Approximate values from a learned model for known or invented materials (not calculations)

ML-r²SCAN gives SrCaPtO4 in #65 a shear modulus G of 60 GPa.

an ML model of a dielectric-dependent hybrid + spin-orbit coupling predicts that β-Ga2O3/β-(Al0.125Ga0.875)2O3 on β-AlIn0.25Ga0.75O3(−201) (remark: this method failed a lab check) has a valence-band edge of the first layer above that of the second layer of 0.0 eV.

ML-r²SCAN gives Ba7Ga12Sn7Pd14Pt in #6 a ħω_p of 3.3 eV.

ML-HSE gives LiSr2C3H in #127 an ε_inf of 5.7.

ML-r²SCAN predicts that the dilute limit of Cu doping in Zr in #194 has a solution enthalpy referenced to the pure solute element of 0.6 eV.

ML-r2SCAN+rVV10, averaged at 300 K gives RaY2O4 in Pnma a ⟨m_h*⟩ of 3.1 m_0.

ML-r2SCAN+rVV10 with HSE06 band edges gives Fm-3m HfO2(110) on R-3m RbLaSe2(10-14) a valence-band edge of the film above that of the substrate of -1.9 eV.

ML-r2SCAN+rVV10 predicts that BaLaAuTeO2 in Pc has an estimated band gap of 1.4 eV.

ML-HSE06 + spin-orbit coupling predicts that AlAsP (P fraction 0.6875)/InAlAs (In fraction 0.6875) on In0.25Al0.75As(001) (remark: this method failed a lab check) has a conduction-band edge of the second layer above that of the first layer of 0.0 eV.

ML-r²SCAN predicts that a dilute Ru solute in Cu in Im-3m has a solution enthalpy referenced to the pure solute element of 1.1 eV.

ML-r²SCAN predicts that a (0001)-oriented Zn3Re4O17 surface in #164 has an ionization energy of 8.7 eV.

ML-r²SCAN gives crystalline NbCrC2/a-SiO2 (remark: a learned potential made the glass; this method failed a lab check) an effective gate work function φ_m,eff of 4.2 eV.

ML-r²SCAN predicts that HfVZn2 in #156 has an estimated band gap of 0.0 eV.

ML-r2SCAN+rVV10 predicts that the La(001)–LiF(001) (rock salt type) interface (remark: this method failed a lab check) has an interface separation energy of 0.3 J/m^2.

ML-r²SCAN predicts that Co2NiMo12PtS16 in #10 has a ħω_p of 1.2 eV.

ML-r²SCAN gives a (001)-oriented RbAg3Si2 surface in #12 an electron work function of 1.7 eV.